Estimates, from a fitted model

For each compound: ML-estimated elastic constant C44 [GPa]; ML-estimated formation enthalpy [eV/atom]; ML-estimated Vickers hardness [GPa]; ML-estimated Debye temperature [kelvin]; ML-estimated Young's modulus E [GPa]
Tb₀.₈La₀.₂ | 20.0, -0.05, 0.60, 160, 49.0
NiIr₃ | 199, 0.00, 2.41, 380, 417
Yb₂Te₃ (Im3̄m, cubic) | 18.7, -1.45, 1.69, 170, 53
Au₃Pt | 46.9, 0.02, 1.30, 180, 95
Nb₀.₄₈Mo₀.₅₂ (Im3̄m, cubic) | 59, -0.14, 3.65, 370, 220
CaICl | 6.7, -2.30, 0.66, 170, 22.5
BaGeS₃ | 15.0, -1.37, 2.16, 230, 40.5
Zr₀.₇₃Cd₀.₂₇O₂ | 65, -3.22, 9.4, 470, 184
As0.95Sb0.05 | 31.3, 0.00, 1.75, 260, 71
In₀.₂Ga₀.₈Sb | 38.3, -0.19, 3.81, 250, 74
Nb0.84Mo0.16 | 28.4, -0.05, 1.91, 290, 112
LiCu2F5 | 32.3, -2.18, 2.77, 380, 73
Mo₀.₆₁Nb₂.₃₉Sn₀.₉ | 69, -0.21, 6.9, 330, 209
Ca₃Nd₄Ge₃Rh₂O₁₈ | 53, -2.76, 8.8, 430, 146
Pt₀.₈Na₀.₂ | 66, -0.15, 2.88, 250, 181
Sn₆Cr₂LiK₉O₁₇ | 22.0, -1.91, 3.76, 320, 71
Mg₃Ge₃BrF₂₃ | 29.9, -2.71, 3.08, 360, 55
NaBrF₆ | 10.8, -1.42, 1.20, 230, 24.5
SnOS | 24.7, -1.17, 4.59, 310, 92
Ca₂.₉₉Mg₀.₀₁Y₁.₉₆Al₀.₀₄Si₃O₁₂ | 68, -3.58, 8.9, 610, 170
Na3Ag6NO7 | 14.4, -0.65, 1.32, 210, 37.4
Ag₄Ni | 49.0, 0.11, 1.90, 240, 101
ReCl₂ | 10.5, -0.55, 2.18, 170, 39.3
Tl₄NaSe₆IO₂₁ | 16.2, -0.88, 1.64, 210, 34.7
Mn₂.₁₈₇Sn₀.₂₄₃Fe₀.₄₇Ca₀.₁₂Al₁.₉₈Si₃O₁₂ | 96, -2.90, 13.2, 710, 229
Zn0.05Ni0.95F2 | 47.8, -2.28, 3.25, 460, 117
Cs4Sr3SbF13 | 13.3, -3.35, 1.54, 220, 38.7
Fe₄Ge₈Tb | 63, -0.26, 6.6, 390, 182
TbMgCo4 | 52, -0.19, 3.90, 310, 109
LaAlS₃ | 44.3, -1.94, 3.27, 340, 92
Ga₃Zr₂Ca₅ | 29.7, -0.39, 2.50, 270, 59
Ge₀.₈Sn₀.₂ | 46.6, 0.02, 5.1, 310, 95